* TlPbCrF6 (space group Imma, orthorhombic): ML-r2SCAN shifted to the HSE06 gap predicted onset above band gap 0.369 eV
* TaV5Mo6 (space group Immm, orthorhombic), neutral vanadium-site vacancy, V-rich chemical potentials: ML-r2SCAN unrelaxed formation energy 3.62 eV
* HfSn (space group Cmcm, orthorhombic): ML-r2SCAN lowest plasmon 16.3 eV
* W2AlB3 (space group P6_3/mmc, hexagonal): ML-r2SCAN cohesive energy 6.66 eV/atom
* MnPSe2S (space group C2/m, monoclinic): ML-r2SCAN + SOC conduction spin splitting 0.0 meV
* ZrTa2Si6 (space group C222): ML-r2SCAN universal anisotropy index 0.101
* Sr3Ga6Se4S8 (space group Fddd, orthorhombic): ML-r2SCAN hole Frohlich coupling 2.55
* Zn4Si4Pd3Au9 (space group I41/amd): ML-r2SCAN absorption of a small sphere in water (400 to 700 nm) 16.9 μm²/μm³